Formula  Space group  Case  Theory  Antisite pair formation energy (nearby sites) [eV]
tetragonal Pt2Ge  I4/mmm  Pt/Ge site exchange, charge: 0  ML-r2SCAN  2.8
monoclinic CuMnGaS3  Cm  Mn/Ga site exchange, charge: 0  ML-r²SCAN+rVV10  0.6
orthorhombic Y2MoO6  Aea2  Y/Mo site exchange, charge: 0  ML-r2SCAN  2.9
cubic CoMg  Pm-3m  Co/Mg site exchange, charge: 0  ML-r2SCAN  0.9
rhombohedral YAgS2  R3m  Y/S site exchange, charge: 0  ML-r2SCAN  8.9
rhombohedral InGa3SeS3  R3m  Ga/S site exchange, charge: 0  ML-r²SCAN+rVV10  3.3
tetragonal SrGaAlSe4  P4/nbm  Al/Ga site exchange, charge: 0  ML-r²SCAN+rVV10  0.1
monoclinic AcBiO4  P21/c  Bi/Ac site exchange, charge: 0  ML-r2SCAN  2.2
tetragonal ZnV2O4  I41/a  V/Zn site exchange, charge: 0  ML-r²SCAN+U  1.3
tetragonal La5Ni3  I4/mcm  Ni/La site exchange, charge: 0  ML-r2SCAN  2.4
TaWCo4  P-3m1  Ta and W on each other's sites, charge: 0  ML-r2SCAN  -0.3
monoclinic SnSiO3  P21/c  Sn/Si site exchange, charge: 0  ML-r²SCAN+U  3.2
orthorhombic KNpO3  Cmce  K/Np site exchange, charge: 0  ML-r2SCAN  3.6
SiTe2  P-3m1  Te and Si on each other's sites, charge: 0  ML-r²SCAN+rVV10  1.2
hexagonal SnTaS2  P63/mmc  Sn/Ta site exchange, charge: 0  ML-r2SCAN  6.0
Mn4AlGeC2  P-6m2  Al and Ge on each other's sites, charge: 0  ML-r2SCAN  -0.1